Properties predicted by machine learning for materials that may not exist (not calculations)

Ta4Al13Si4 (F-43m, cubic) by ML-DFT-r2SCAN -> largest frequency gap in the phonon band structure 16 cm⁻¹
Rb2CsGaF6 (P21/c, monoclinic) by ML-DFT-r2SCAN -> largest frequency gap in the phonon band structure 70 cm⁻¹
TlCo(NO3)(OH) (P63/m, hexagonal) by ML-r2SCAN+rVV10 -> largest frequency gap in the phonon band structure 2323 cm⁻¹
SmBr2F (R3m, rhombohedral) by ML-DFT-r2SCAN -> largest frequency gap in the phonon band structure 61 cm⁻¹